ML estimates for real and hypothetical materials (not simulated directly)

According to ML-r²SCAN+U, triclinic Cs₄UPaFeSbO₁₀ (space group P1̄) has a hole mass of 13.9 m_e.
At the ML-r2SCAN level, trigonal magnesium hexafluorosilicate (space group P312) shows a hole mass of 10.3 m_e.
At the ML-r2SCAN level, triclinic SnGeSiS₆ (space group P1) shows a hole mass of 2.03 m_e.
At the ML-r²SCAN+rVV10 level, orthorhombic Ga₉Sb₁₃ (space group Amm2) shows a hole mass of 0.39 m_e.
According to ML-r²SCAN+rVV10, tetragonal BaGe₂As₂ (space group P4₂mc) has a hole mass of 0.282 m_e.
At the ML-r²SCAN+rVV10 level, triclinic C₁₂H₂₅YO₁₃ (space group P1) shows a hole mass of 8.2 m_e.
According to ML-r2SCAN, orthorhombic CsLiMo₃O₁₀ (space group Pnma) has a hole mass of 6.9 m_e.
According to ML-r²SCAN+rVV10, monoclinic ClOsF₆ (space group C2/m) has a hole mass of 18.1 m_e.
According to ML-r2SCAN, orthorhombic TeIrF₆ (space group Pnna) has a hole mass of 11.1 m_e.
At the ML-r²SCAN+rVV10 level, monoclinic IrSbSe₄ (space group C2/m) shows a hole mass of 0.58 m_e.
At the ML-r²SCAN+U level, monoclinic Li₂FeCrO₄ (space group C2/m) shows a hole mass of 4.0 m_e.
At the ML-r²SCAN+rVV10 level, tetragonal stannous fluoride (space group I4₁/amd) shows a hole mass of 1.45 m_e.
At the ML-r²SCAN+rVV10 level, Ge3ZnS4 (space group I-42m) shows a hole mass of 0.59 m_e.
According to ML-r2SCAN, monoclinic NdScAl₂P₂O₁₁ (space group C2/m) has a hole mass of 4.0 m_e.
At the ML-r2SCAN level, YAg2ScS4 (space group P2/m) shows a hole mass of 0.57 m_e.
At the ML-r²SCAN+U level, orthorhombic LaNi(SO₄)(OH)₃ (space group Pnma) shows a hole mass of 7.6 m_e.
At the ML-r²SCAN+U level, orthorhombic BaNiInO₄ (space group Pmmn) shows a hole mass of 1.64 m_e.
According to ML-r²SCAN+U, triclinic Li₂MnV(PO₄)₂(OH)₂ (space group P1̄) has a hole mass of 7.2 m_e.
According to ML-r²SCAN+rVV10, monoclinic CaAgZnCl₅ (space group C2/c) has a hole mass of 4.3 m_e.
According to ML-r2SCAN, orthorhombic LiZrAsSe₄ (space group Imma) has a hole mass of 0.48 m_e.
According to ML-r²SCAN+rVV10, rhombohedral PuIBrF (space group R3m) has a hole mass of 11.1 m_e.
According to ML-r2SCAN, monoclinic BaAsF₇ (space group P2₁/m) has a hole mass of 4.7 m_e.
According to ML-r²SCAN+rVV10, ZnSO4·4H2O (space group P21/c) has a hole mass of 7.9 m_e.
At the ML-r2SCAN level, monoclinic Cs₂NaPaO₄ (space group P2₁/m) shows a hole mass of 3.4 m_e.